ML estimates for possibly hypothetical materials (not calculations).

ML-r2SCAN meta-GGA predicts that Ga2AsP(110) contacted by rhodium has an interfacial energy per unit area (γ_int) of -0.69 J m⁻².
ML-r2SCAN meta-GGA predicts that TaIr on CdS(000-1) has an interfacial energy per unit area (γ_int) of 0.79 J m⁻².